Surrogate-model predictions

| Crystal | Symmetry | System | Functional | Remark | Result |
|---|---|---|---|---|---|
| BN | - | interstitial Co [+1], zinc-blende | surrogate HSE06 | - | migration barrier 1.32 eV |
| wurtzite GaN | P63mc | complex of Ag in place of one Ga atom and a Re_Ga substitution | surrogate HSE06 | shallow levels aren't counted | +2/+1 thermodynamic level below the CBM 2.82 eV |
| 3C-SiC | - | nitrogen substituting for carbon paired with a lithium interstitial | surrogate HSE06 | - | binding energy with the Fermi level at the conduction band's bottom -0.25 eV |
| monoclinic HfO2 | P21/c | complex of iron in place of one hafnium atom and substitutional strontium on the hafnium sublattice | ML-HSE06 | shallow levels aren't counted | +1/0 level, VBM-referenced 0.51 eV |
| α-Al2O3 | - | one S atom in place of a host O atom paired with one Mg atom in place of a host Al atom at nearest-neighbour distance | surrogate HSE06 | shallow levels aren't counted | (0/-1) level measured from the valence band maximum 2.42 eV |
| β-Ga2O3 | C2/m | complex of S replacing an O atom and a C interstitial | ML-HSE06 | - | binding energy (positive if they attract) (Fermi level at the conduction band's bottom) 0.08 eV |
| alpha-quartz SiO2 | P3221 | substitutional S on the O sublattice next to a F atom at an interstitial site | ML-estimated HSE06 | shallow levels aren't counted | transition level above valence band (+1/0) 2.8 eV |
| diamond | - | Fe_C-C_i complex | ML-predicted HSE06 | shallow levels aren't counted | transition level for -1/-2 relative to the VBM 4.6 eV |
| ZrSiO4 | - | +1 state of interstitial Ga, zircon-type | surrogate r2SCAN | - | energy barrier for diffusion (excluding formation) 0.22 eV |
| wurtzite AlN | - | C_N-Sn_Al pair | ML-estimated HSE06 | - | binding energy (positive if they attract) (between neutral defects) 4.42 eV |
| diamond cubic Si | Fd-3m | Pd_Si-Li_i pair | estimated HSE06 | - | binding energy, neutral complex from neutral partners 0.97 eV |
| wurtzite ZnO | - | Sn-on-Zn substitution in the first coordination shell of a single Sc atom replacing Zn | surrogate HSE06 | - | binding energy with the Fermi level at the valence band's top -0.84 eV |
| hexagonal La2O3 | - | nearest-neighbor pair of W at a La site and Si substituting for O | surrogate HSE06 | - | energy released by the reaction Si_O(+2) + W_La(+1) → Si_O–W_La(+3) 2.04 eV |
| monoclinic ZrO2 | P21/c | interstitial Cr as a nearest neighbour of the K_i defect | estimated HSE06 | - | association energy for Cr_i(+3) + K_i(+1) → Cr_i–K_i(+4) -0.34 eV |
| wurtzite BeO | - | +1 state of the P_Be-V_Be pair | ML-HSE06 | - | diffusion barrier 3.05 eV |
| crystalline InGaZnO4, with Ga and Zn ordered in rows | - | B atom occupying an In site paired with a W atom occupying a Zn site | ML-estimated HSE06 | - | binding energy associated with B_In(0) + W_Zn(+3) → B_In–W_Zn(+3) 0.49 eV |
| MoS2 | - | interstitial O atoms, q = 0, bulk 2H | surrogate r2SCAN | - | migration enthalpy 1.42 eV |
| Hf0.5Zr0.5O2 in hafnia's polar orthorhombic form, with Hf and Zr in alternate (001) planes | - | substitutional Mn on the Hf site and substitutional As on the Hf site on neighbouring sites | ML-predicted HSE06 | - | binding energy for As_Hf(+1) + Mn_Hf(-2) → As_Hf–Mn_Hf(-1) 0.58 eV |
| In0.5Ga0.5As, with In and Ga in alternate (001) planes (the real alloy is mostly random) | - | complex of Ca on the Ga site and Si replacing an In atom | ML-estimated HSE06 | - | binding energy (positive if they attract) (Fermi level at mid-gap) 0.48 eV |
| rutile TiO2 | - | complex of Al in place of one Ti atom and substitutional Na on the Ti sublattice | surrogate HSE06 | shallow levels aren't counted | transition level below conduction band (-2/-4) 2.36 eV |